Machine-learning estimates for possibly hypothetical materials (not calculations):

ML-LDA predicts that Hf7MgTi17Ge7N11 (F-43m, cubic) has a shear modulus G of 109 GPa.
ML-r²SCAN+rVV10 predicts that MoCuCd6As16 (I4_1/acd, tetragonal) has a shear modulus G of 20.0 GPa.
ML-r2SCAN gives Zn8Ga3RhO8N4 (P1) a shear modulus G of 55 GPa.
ML-r2SCAN gives La8ZnAl2 (Immm, orthorhombic) a shear modulus G of 16.1 GPa.